Ta5B6 on GaN(0001) / ML-r2SCAN meta-GGA / interface energy: 1.57 J/m²
Fm-3m Al(110) on Cmcm KCuO2(010), fit 2 / ML-r2SCAN+rVV10 (remark: this method failed a lab check) / work of separation: 1.10 J/m²
ZnₓCd₁₋ₓSe (x = 0.1875)/Cd₀.₉₃₇₅Mg₀.₀₆₂₅S₀.₃₁₂₅Se₀.₅₆₂₅Te₀.₁₂₅, strained to Zn₀.₁₂₅Cd₀.₈₇₅Se (001) / ML-HSE06 + SOC (remark: this method failed a lab check) / hole barrier from the first layer into the second: -0.06 eV
dolomite-type BaSn(BO₃)₂, at T = 300 K / ML-r2SCAN meta-GGA / isotopically pure lattice thermal conductivity: 4.3 W/(m K)
trisodium oxybromide (Na₃OBr) [#157] / ML-r2SCAN meta-GGA / energy of formation: -1.50 eV per atom
Na₄La₃NpSe₈ [#166] / ML-r2SCAN meta-GGA / mean electron mass: 0.61 electron masses
face-centered cubic Pt(110) contact on cubic Li₂Te(111) / ML-r2SCAN+rVV10 with HSE06 band edges (remark: this method failed a lab check) / electron barrier: 1.36 eV
InAs/In₀.₃₇₅Al₀.₆₂₅As₀.₅₆₂₅P₀.₄₃₇₅, strained to InAs₀.₂₅P₀.₇₅ (001) / ML-HSE06 + SOC (remark: this method failed a lab check) / electron barrier from the first layer into the second: 0.91 eV
Ti₄CoPd [#123] / ML-r2SCAN meta-GGA / bulk modulus: 146 GPa
Si₁₋ₓGeₓ (x = 0.875)/Si₁₋ₓGeₓ (x = 0.3125), strained to Si₀.₃₇₅Ge₀.₆₂₅ (001) / ML-HSE06 + SOC (remark: this method failed a lab check) / electron barrier from the first layer into the second: -0.46 eV
55.8Ga₂O₃–21.2La₂O₃–23ZrO₂ glass (mol%) / ML-r2SCAN with HSE06's shift (remark: a learned potential made the glass; this method failed a lab check) / estimated Tauc gap: 4.56 eV
81Al₂O₃-19La₂O₃ glass (mol%) / ML-r2SCAN+rVV10 (remark: a learned potential made the glass) / formation energy: -3.35 eV/atom
Ba₂AcF₇ [#15], (2 0 1̄) face / ML-r2SCAN meta-GGA / surface energy: 0.47 J/m²
Zn₂OSe [#8], O-on-Zn antisite (O_Zn) / ML-DD-RSH-CAM (remark: further charges may be stable) / transition level above valence band (0/-1): 1.78 eV
Zr₆NiSe₂ [#189], (112̄0) face / ML-r2SCAN meta-GGA / adsorption energy of H by r2SCAN: -1.31 eV
Pd(001) in contact with Li₃PO₄(110) (lithiophosphate type) / ML-r2SCAN+rVV10 with HSE06 band edges / electron barrier: 5.02 eV
CaVO(PO4) [C2/c], at 300 K / ML-r2SCAN+U / isotopically pure lattice thermal conductivity: 3.8 W/(m K)
Ru-doped Al at 650 K / ML-r2SCAN meta-GGA / free energy of segregation to grain boundaries: -0.48 eV
AuHg₂ [#63], (1 1 0) face / ML-r2SCAN meta-GGA / surface energy: 0.37 J/m²
Si₀.₅₃Ca₀.₂₅La₀.₁₅Al₀.₀₇O₀.₄₆₁N₀.₇₈₆ glass / ML-r2SCAN with HSE06's shift (remark: a learned potential made the glass; this method failed a lab check) / estimated Tauc gap: 4.18 eV
Th₄Au₈Ga [#146] / ML-r2SCAN meta-GGA / plasma frequency: 2.54 eV
monoclinic TaAs₂(201̄)/cubic ScPt₃(110) stack / ML-r2SCAN+rVV10 (remark: this method failed a lab check) / work of separation: 3.17 J/m²
SrZrO3/PbSnO3 on NdScO3(001) / an ML model of a dielectric-dependent hybrid + SOC (remark: this method failed a lab check) / electron barrier from the first layer into the second: -1.80 eV
CaZnHf₂O₆ [#15], (1 1 0) face, from the bulk band edges / ML-r2SCAN meta-GGA / ionization potential: 6.87 eV